Calculated results with some random noise added

m-HfO2, Ca_Hf-Ca_Hf complex by approximate HSE06 → binding energy of the complex formed via Ca_Hf(-2) + Ca_Hf(-2) → Ca_Hf–Ca_Hf(-4) -0.93 eV
β-Ga2O3, Al on Ga moving with a neighbouring V_Ga in the -3 charge state by approximate HSE06 (remark: r2SCAN's barrier changed by -0.31 eV from the smaller supercell to the larger, so it may not be converged in the cell's size) → rate-limiting migration barrier (along [0 1 0]) 2.38 eV